ML estimates (not calculations)

[ML-r2SCAN+rVV10] Na3Ca3AlSb4 (P63mc): bulk elastic modulus = 32.9 GPa
[ML-r2SCAN+rVV10] PtHf3Sr2Se9 (P1): estimated E_gap = 0.75 eV